Surrogate-model predictions

Q: What does ML-predicted HSE06 give for the O_i defect next to substitutional Ba on the Hf site in monoclinic HfO2 [P21/c] (remark: shallow levels aren't counted)?
A: The ε(+1/0) referenced to the valence band edge is 0.84 eV.